Crystal, Method, Remark, Formation energy [eV per atom]
amorphous Ga72S17Se11, ML-r2SCAN+D3, a learned potential made the glass, -0.5
a-Al₀.₆₂Si₀.₃₈OxNy (N/(N+O) = 0.34), ML-r²SCAN, a learned potential made the glass, -2.3
melt-quenched amorphous 75SiO₂–10.7Sc₂O₃–8.3Y₂O₃–6MgO (mol%), ML-r²SCAN, a learned potential made the glass, -3.2
a-As₉Ga₁₅Se₆₅Te₁₁, ML-r2SCAN+D3, a learned potential made the glass, -0.2